These calculated values have been blurred a little, so none is exact

4H-SiC (P63mc), Si substituting for C paired with substitutional Ga on the Si site at nearest-neighbour distance by approximate HSE06 (remark: Ga_Si–Si_C can rearrange into a lower defect) → binding energy (positive if they attract) (Fermi level at the conduction band's bottom) -0.27 eV